Approximate values: calculated results with some random noise added.

Entry for As on Si's site next to P on Si's site in diamond cubic Si (Fd-3m): approximate HSE06 E_bind (> 0 is attractive) for neutral pair from neutral constituents = 0.16 eV.
For O_{P}-Vac_{In} in zinc-blende indium phosphide (remark: O_P–v_In can rearrange into a lower defect; v_In can rearrange into a lower defect), the approximate r²SCAN E_bind (> 0 is attractive) for O_{P}⁺ + Vac_{In}³⁻ → (O_{P}-Vac_{In})²⁻ is about 2.1 eV.
Entry for Al migration by the vacancy mechanism in W (Im-3m, bcc, on W's site, paired with a vacancy of W): approximate r²SCAN diffusivity activation energy E_A = about 5.7 eV.
This section concerns the Pd–vacancy pair moving on the Cu sublattice in fcc copper, whose diffusivity activation energy E_A in approximate r²SCAN is about 2.2 eV.
For the P-4m2 AlInP2 (100) [zincblende (110)]/Cm ScAl3N4 (010) [wurtzite (11-20)] heterointerface, the conduction-band edge of AlInP2 above that of ScAl3N4 expected from approximate r2SCAN+rVV10 with HSE06 band edges is about -0.66 eV.
Within the approximate HSE06 approximation, the segregation energy E_seg from the GaAs interior for Ge_Al or Ge_Ga at the AlAs/GaAs(001) interface (incorporated dose: 1.56x10^14 at/cm2) takes the value 0.00 eV.
Within approximate r²SCAN, the segregation energy E_seg from the Si0.5Ge0.5 interior for Zn in place of Ge or Si at the interface of Si0.5Ge0.5 on Si(110) (0.6×10¹⁴ per cm²) (remark: the alloy is an ordered stand-in) comes to 0.0 eV.
Next is F_{O}-F_{O} in monoclinic zirconia, where approximate PBE0 puts the (2+/+) charge transition level above the VBM at 5.31 eV.
For the SiGe (110)/Nb interface, approximate r2SCAN with HSE06 band edges gives the E_c − E_F at the interface as 0.83 eV.
System: Be_Ga or Be_In at the In0.5Ga0.5P/GaAs(001) interface (incorporated dose: 1.56x10^14 at/cm2); functional: approximate r²SCAN; dopant energy on the Ga sublattice deep inside In0.5Ga0.5P, relative to the primary interface site: 0.2 eV.
Going by approximate HSE06, the segregation energy from bulk Ge for B substituting for Ge or Si at the Ge/Si(110) heterointerface (incorporated dose: 1.59x10^14 at/cm2) should be about 0.15 eV.
Going by approximate PBE0, the E_bind (> 0 is attractive) for Sr_{Hf}⁰ + Sr_{Hf}⁰ → (Sr_{Hf}-Sr_{Hf})⁰ for Sr_{Hf}-Sr_{Hf} in ordered Hf0.5Zr0.5O2 (Pc, no. 7, atomically ordered alloy) (remark: the host may rearrange around Sr_Hf–Sr_Hf(0)) should be about 1.02 eV.
Approximate HSE06 with spin–orbit coupling puts the valence-band edge of GaAs above that of AlAs0.9375Sb0.0625 for the GaAs/AlAsSb (Sb fraction 0.0625) heterojunction, coherently strained to (001)-oriented GaAs at 0.36 eV.
The table lists the approximate r²SCAN unrelaxed interfacial separation energy per unit area for a largely disordered Zn3Ir gate electrode on Al2O3, with 4.5 O/nm² at the interface (remark: a learned potential made the glass) as 3.0 J m⁻².
